Estimated by a model fitted to DFT

| Formula | Symmetry | Case | Functional | Remark | Result |
|---|---|---|---|---|---|
| wurtzite GaN | P63mc | As_N-Y_Ga pair | ML-predicted HSE06 | - | energy released by the reaction As_N(+1) + Y_Ga(0) → As_N–Y_Ga(+1) -0.16 eV |
| alpha-quartz SiO2 | P3221 | P-on-O substitution and the Be_Si substitutional defect on neighbouring sites | estimated HSE06 | shallow levels aren't counted | +3/+2 charge-state transition energy above the VBM 1.42 eV |
| 4H-SiC | P63mc | single H interstitial immediately neighbouring a single Ag atom replacing C | ML-predicted HSE06 | - | binding energy with pair and constituents neutral 3.02 eV |
| HfO2 | Pca21 | Br on the O sublattice as a nearest neighbour of an interstitial Cr atom | surrogate HSE06 | - | binding energy of the neutral pair 1.05 eV |
| β-Ga2O3 | - | Be interstitial immediately neighbouring Mg at a site normally held by Ga | surrogate HSE06 | - | binding energy when E_F lies at the host's own trapped hole's level 0.46 eV |
| α-Al2O3 | - | Fe atom occupying an Al site next to an extra, interstitial Cl atom | ML-estimated HSE06 | shallow levels aren't counted | +2/+1 ionization level above the VBM 0.7 eV |